Predictions of a model fitted to DFT for possibly hypothetical materials:

ScTlLi$_{2}$Br$_{6}$ (R$\bar{3}$)
functional: ML-r2SCAN+rVV10
CBM effective mass: 2.9 m0

Os$_{3}$Al/a-ZrO$_{2}$
functional: ML-DFT-r2SCAN
remark: a learned potential made the glass
W$_{sep}$ (unrelaxed): 2.68 J/m2

SiO$_{4}$Se (Pna2$_{1}$), O$_\text{i}$ center, in the growth regime where the defect forms most readily
functional: ML-r2SCAN with HSE06 band edges
remark: further charges may be stable
defect formation energy with E$_{F}$ halfway between the VBM and CBM: 2.00 eV

amorphous germanium-silicon-antimony (47 at.% Ge, 33 at.% Si and 20 at.% Sb)
functional: ML-DFT-r2SCAN
remark: a learned potential made the glass
zero-frequency dielectric constant: 21.1

Zn2V2O7 (C2/m), (110) surface, from the bulk band edges
functional: ML-DFT-HSE06
IP: 8.42 eV

V$_{4}$Cu$_{2}$S$_{11}$ (C2/m)
functional: ML-DFT-HSE06
estimated E$_{g}$: 0.00 eV

Zr$_{4}$NiSb$_{4}$OsRu (P312), Ag$_\text{i}$ center
functional: an ML model of the study of a defect (r2SCAN, against HSE06's band edges)
remark: further charges may be stable
ΔE$_{f}$ of the defect at midgap under optimal growth conditions for its formation: 1.83 eV

Cu2ZnSiTe4 (I-42m), Th on Si's site
functional: ML-DFT-HSE06
remark: further charges may be stable
transition level ε(0/-) measured from the VBM: 0.86 eV

SnPa$_{6}$Se$_{5}$ (C2/m)
functional: ML-r2SCAN+rVV10
plasma energy ħω_p: 2.24 eV

W$_{2}$FeMn$_{4}$LiO$_{12}$ (P1)
functional: ML-r2SCAN+U and HSE06
static k value: 25.7

amorphous SiO$_{2}$/HfO$_{2}$ with a mixed-oxide dipole layer (50% Ta, 50% Tl)
functional: ML-DFT-r2SCAN
remark: a learned potential made the glass; this method failed a lab check; the HfO2 is largely crystalline
gate threshold voltage shift: -0.667 V

amorphous iron-silicon-boron (51 at.% Fe, 9 at.% Si and 40 at.% B)
functional: ML-DFT-r2SCAN
remark: a learned potential made the glass; the modulus is about 15% above a fully relaxed glass's
Young's modulus E: 224 GPa